Formula  Space group  Functional  Remark  Result
Ca4Ni4Sn3  Cmcm  ML-r2SCAN  -  predicted energy gap 0.00 eV
ZrIr₂ deposited on CdTe(110)  -  ML-r2SCAN with HSE06 band edges  this method failed a lab check  n-SBH 0.00 eV